SnF2 (P42/mnm) by ML-r2SCAN+U -> predicted electronic band gap 3.00 eV
ZnSrSe$_3$O$_8$(110) slab (No. 15), from the bulk band edges by ML-r2SCAN -> IP 6.79 eV
Fe$_8$MgLuB$_2$ (No. 191) by ML-PBEsol -> formation enthalpy -0.14 eV per atom
Cu$_2$Ni$_4$Y$_3$(110) slab (No. 12) by ML-r2SCAN -> surface energy per unit area 1.51 J/m^2